Rough figures, taken from calculations and perturbed at random

crystal, case, method, remark, E_C − ε(+1/0) [eV]
sapphire (Al2O3), "V_Al vacancy next to an extra, interstitial hydrogen atom", approximate HSE06, the host may rearrange around v_Al–H_i(+1), 7.16